| formula | symmetry | system | method | remark | result |
|---|---|---|---|---|---|
| TlPbZrNbO6 | R3m, no. 160 | - | ML-DFT-r2SCAN | without LO-TO splitting | top zone-centre optical mode 828 cm⁻¹ |
| CsLiS2O7 | P-1, no. 2 | - | ML-DFT-r2SCAN | - | heat of formation -1.82 eV/atom |
| amorphous Al44K29Si14Sr13 oxide | - | - | ML-r2SCAN+rVV10 | a learned potential made the glass | mass density 2.80 g/cc |
| strontium osmium oxide Sr4OsO6 | R-3c, no. 167 | strontium–osmium anti-site defect pair, charge: 0 | ML-DFT-r2SCAN | - | formation energy of a close antisite pair 4.02 eV |